Surrogate-model predictions

Formula	System	Theory	Result
tetragonal GeO2	V_Ge vacancy paired with a missing germanium atom	surrogate HSE06	binding energy of the pair in charge state 0 1.62 eV
bulk hexagonal BN	vacancy on the B sublattice directly beside substitutional Y on the B site	ML-predicted HSE06	binding energy (positive if they attract) (Y_B(0) + v_B(-3) → Y_B–v_B(-3)) 2.46 eV
cuprite Cu2O	Al_Cu-Mn_i complex	ML-estimated HSE06	reaction energy gain for Al_Cu(+2) + Mn_i(+1) → Al_Cu–Mn_i(+3) -1.03 eV
zinc-blende GaAs	V_Ga-As_i complex	estimated HSE06	binding energy of the pair in charge state +1 2.41 eV